Machine-learning estimates, not calculations

estimated HSE06 run on wurtzite GaN (P63mc), complex of a single Hf atom replacing Ga and a single Cd atom replacing Ga at nearest-neighbour separation finished: binding energy (positive if they attract) (between neutral defects) = 3.29 eV
surrogate HSE06 run on α-quartz SiO2, Cu(i)(0) finished: hopping barrier for long-range diffusion = 0.13 eV